These calculated values have been blurred a little, so none is exact

When a Mg_Hf substitution paired with a S_O substitution in monoclinic HfO2 is calculated with approximate HSE06 (remark: Mg_Hf–S_O(+6) may not be converged; the host may rearrange around S_O(+6); S_O(+6) may not be converged), the association energy for Mg_Hf(0) + S_O(+6) → Mg_Hf–S_O(+6) is 4.03 eV.